# Learned estimates of DFT results for materials that may not exist (not simulated directly)

Crystal; Space group; System; Functional; Remark; Result
WV₄C₄(001) surface; I4/m; -; ML-r²SCAN; -; workfunction 4.14 eV
Fm-3m LaS(100) on Cmcm CaAg(010); -; -; ML-r2SCAN+rVV10; this method failed a lab check; work of separation per unit area 0.87 J/m^2
NbNd₇O₁₆(100) surface; Immm; -; ML-r²SCAN; -; specific surface energy 0.95 J/m^2
In₂RhY; Cmcm; -; ML-r²SCAN; -; Drude plasma energy ħΩ_p 4.27 eV
Ba₂Si₂O₅(OH)₂·H₂O; Fdd2; -; ML-HSE; -; optical dielectric constant 2.62
ErPt₃ on c-BN(110); -; -; ML-r2SCAN with HSE06 band edges; "this method failed a lab check; 4f levels left out"; Schottky barrier Φn 2.65 eV
AlY₃C₃; Pmma; -; ML-r2SCAN+rVV10; -; Drude plasma energy ħΩ_p 3.26 eV
Hf4NiN2; Cmcm; (130) surface; an ML model of the study of adsorption in HSE06+D4 (starting from r2SCAN's structures); -; ΔE_ads of H (HSE06-D4) -1.43 eV
K2CaSn2S4; P-1; -; ML-r2SCAN+rVV10; -; bulk modulus B0 27.1 GPa
Zr on AlGaN₂(101̄0); -; -; ML-r²SCAN; -; interface energy -2.24 J/m^2
Re₉N; Pmn2₁; -; ML-r²SCAN; -; formation energy from the elements -0.07 eV/atom
non-crystalline Zn₁₂As₆₀Te₂₃Se₅; -; -; ML-r2SCAN+rVV10; a learned potential made the glass; modulus of elasticity 28.1 GPa
Ba₃In₂O₆(001) (I4/mmm) on top of ZnF₂(100) (P4₂/mnm); -; -; ML-r2SCAN+rVV10 with HSE06 band edges; -; valence band discontinuity ΔEv (positive if higher in Ba₃In₂O₆) 3.02 eV
junction between CaSnO₃ and LaGaO₃, coherently strained to (001)-oriented K₀.₅Ag₀.₅Ta₀.₇₅Sb₀.₂₅O₃; -; -; an ML model of a dielectric-dependent hybrid + SOC; this method failed a lab check; valence band discontinuity ΔEv (positive if higher in CaSnO₃) -0.73 eV
Ca2Sn5As8; P4/mmm; (001) surface; ML-r²SCAN; -; specific surface energy 0.35 J/m^2
ZrO₂(1̄11) (baddeleyite type)–Sb(0001) interface; -; -; ML-r2SCAN+rVV10 with HSE06 band edges; -; Schottky barrier Φn 1.68 eV